Output of a DFT surrogate for real and hypothetical materials (not first-principles results).

[ML-r²SCAN+rVV10 with HSE06 band edges] Ag (110)/cubic GaN (110) stack (remark: this method failed a lab check): electron barrier = 1.0 eV
[ML-r²SCAN] triclinic Sr₂Sc₂(La₂O₅)(LaO₃)₂ [P1̄, triclinic], (102) facet: ionization energy = 4.6 eV